# Predictions of a model fitted to DFT for real and hypothetical materials

Q: What does ML-r²SCAN+rVV10 and r²SCAN give for Ca3Cu2Rb2S10Sb2 (C2/m)?
A: The highest polar longitudinal frequency is 400 cm-1.

Task: estimate the ML-DFT-r2SCAN result for Al6Be3Mg4N18Sn3V2 (I-42m).
Answer: highest polar longitudinal frequency 919 cm-1

Task: estimate the ML-DFT-r2SCAN result for F3NY2 (P42/mcm).
Answer: highest polar longitudinal frequency 667 cm-1

Task: estimate the ML-r²SCAN and HSE06 result for InI3 (indium(III) iodide) (P63/m).
Answer: highest polar longitudinal frequency 173 cm-1

Q: What does ML-r²SCAN+rVV10 and r²SCAN give for ordered Zn0.375Cd0.125Hg0.5S (P-1)?
A: The highest polar longitudinal frequency is 332 cm-1.

Task: estimate the ML-r²SCAN+rVV10 and r²SCAN result for GaCuSi6Ge2As12 (I-4).
Answer: highest polar longitudinal frequency 422 cm-1

Task: estimate the ML-r²SCAN+rVV10 and r²SCAN result for CdLiRbS2 (Pcca).
Answer: highest polar longitudinal frequency 407 cm-1

Task: estimate the ML-r²SCAN and HSE06 result for H5MnRb3 (I4/mcm).
Answer: highest polar longitudinal frequency 1394 cm-1

Task: estimate the ML-r²SCAN and HSE06 result for Sr2GeO4 (strontium orthogermanate) (Fd-3m).
Answer: highest polar longitudinal frequency 727 cm-1

Task: estimate the ML-DFT-r2SCAN result for BiTiNbO6 (P-31c).
Answer: highest polar longitudinal frequency 722 cm-1

Task: estimate the ML-r²SCAN+rVV10 and r²SCAN result for Ag2RaS2Se2Si (C2).
Answer: highest polar longitudinal frequency 528 cm-1

Task: estimate the ML-DFT-r2SCAN result for GeO6Se2 (P21/c).
Answer: highest polar longitudinal frequency 869 cm-1

Task: estimate the ML-r²SCAN+rVV10 and r²SCAN result for K2Mg3Sb2Te4Se6 (C2/m).
Answer: highest polar longitudinal frequency 305 cm-1

Q: What does ML-r²SCAN+U and HSE06 give for H6K3O6P (R-3c)?
A: The highest polar longitudinal frequency is 3588 cm-1.

Q: What does ML-r²SCAN and HSE06 give for ordered MnCd1.75Hg0.25SnS4 (I-4)?
A: The highest polar longitudinal frequency is 325 cm-1.

Task: estimate the ML-r²SCAN+rVV10 and r²SCAN result for ordered K2Ba0.5Ca1.5S2O (P31m).
Answer: highest polar longitudinal frequency 442 cm-1

Task: estimate the ML-r²SCAN and r²SCAN+rVV10 result for Hf3O2(TeO3) (Cmc21).
Answer: highest polar longitudinal frequency 766 cm-1

Q: What does ML-r²SCAN+rVV10 and r²SCAN give for DyMgRbTe3 (Cmcm)?
A: The highest polar longitudinal frequency is 287 cm-1.

Task: estimate the ML-DFT-r2SCAN result for stannite CoCu2GeSe4.
Answer: highest polar longitudinal frequency 265 cm-1

Task: estimate the ML-DFT-r2SCAN result for Rb2Ti6O13 (C2/m).
Answer: highest polar longitudinal frequency 931 cm-1

Q: What does ML-r²SCAN+rVV10 and r²SCAN give for Bi2SSe2 (R3m)?
A: The highest polar longitudinal frequency is 243 cm-1.

Task: estimate the ML-DFT-r2SCAN result for ordered Mg0.5Zn0.5Se (Pmc21).
Answer: highest polar longitudinal frequency 332 cm-1

Task: estimate the ML-DFT-r2SCAN result for Pb2AlSbO6 (C2/c).
Answer: highest polar longitudinal frequency 769 cm-1

Q: What does ML-r²SCAN and r²SCAN+rVV10 give for Be2In2Se5 (P-3m1)?
A: The highest polar longitudinal frequency is 558 cm-1.